| Compound | Symmetry | Case | Theory | Formation energy E_f [eV] |
|---|---|---|---|---|
| MoTi₃N₅ | P-1 | neutral V_Ti, Ti-rich regime | ML-r2SCAN meta-GGA | 4.40 |
| ZnGeTeO₆ | P4₂nm | neutral V_O, O-rich regime | ML-r2SCAN meta-GGA | 2.60 |
| ordered Ga₀.₂₅Al₀.₇₅N | Pm | neutral V_Ga, Ga-rich regime | ML-r2SCAN meta-GGA | 7.57 |
| calcium orthovanadate (Ca₃V₂O₈) | Cmce | neutral v_Ca, Ca-rich regime | ML-r2SCAN meta-GGA | 10.71 |